Machine-learning estimates (not first-principles results).

Task: estimate the ML-r2SCAN with HSE06 band edges result for V_Sb in ZnSbSe (space group P21/c) (optimal growth conditions for forming the defect) (remark: further charges may be stable).
Answer: formation energy with Fermi level in mid gap 1.33 eV

Task: estimate the ML-r2SCAN with HSE06 band edges result for Co_Ga in Ga4AsP3 (space group P-43m) (optimal growth conditions for forming the defect) (remark: further charges may be stable).
Answer: formation energy with Fermi level in mid gap 1.10 eV

Task: estimate the ML-r2SCAN+rVV10 with HSE06 band edges result for V_Al in HgAlSbTe (space group R3m) (optimal growth conditions for forming the defect) (remark: further charges may be stable).
Answer: formation energy with Fermi level in mid gap 2.09 eV

Task: estimate the ML-r2SCAN+rVV10 with HSE06 band edges result for Pm on Cd's site in Cu2CdSiTe4 (space group I-42m) (in the growth that favours it most) (remark: further charges may be stable).
Answer: formation energy with Fermi level in mid gap 1.90 eV

Q: What does ML-r2SCAN+rVV10 with HSE06 band edges give for H_Te in Cu3VTe3S (space group Pnnm) (optimal growth conditions for forming the defect) (remark: further charges may be stable)?
A: The formation energy with Fermi level in mid gap is 2.06 eV.

Q: What does ML-r2SCAN with HSE06 band edges give for Zn_i in barium zinc arsenide (BaZn2As2) (space group P-3m1) (optimal growth conditions for forming the defect) (remark: further charges may be stable)?
A: The formation energy with Fermi level in mid gap is 1.61 eV.

Task: estimate the ML-r2SCAN with HSE06 band edges result for S_Te in magnesium zinc telluride (Mg3ZnTe4) (space group R3m) (optimal growth conditions for forming the defect) (remark: further charges may be stable).
Answer: formation energy with Fermi level in mid gap 0.29 eV

Task: estimate the ML-r2SCAN with HSE06 band edges result for Ga_Zn in magnesium zinc oxide (Mg5ZnO6) (space group C2/m) (optimal growth conditions for forming the defect) (remark: further charges may be stable).
Answer: formation energy with Fermi level in mid gap -0.19 eV

Q: What does ML-r2SCAN with HSE06 band edges give for N on Cs's site in CsPN2 (space group C2/c) (in the growth that favours it most) (remark: further charges may be stable)?
A: The formation energy with Fermi level in mid gap is 3.66 eV.

Q: What does ML-r2SCAN with HSE06 band edges give for Sb_Sn in Sr2Sn intermetallic (space group Pnma) (optimal growth conditions for forming the defect) (remark: further charges may be stable)?
A: The formation energy with Fermi level in mid gap is -0.10 eV.

Q: What does ML-r2SCAN with HSE06 band edges give for C_S in CaHf(PS4)2 (space group Pn-3) (optimal growth conditions for forming the defect) (remark: further charges may be stable)?
A: The formation energy with Fermi level in mid gap is 3.59 eV.

Q: What does an ML model of the study of a defect (r2SCAN, against HSE06's band edges) give for H_i in gallium niobium oxide (GaNb3O9) (space group Pmc21) (remark: further charges may be stable)?
A: The defect's formation energy in mid-gap, under the growth that favours it is -0.74 eV.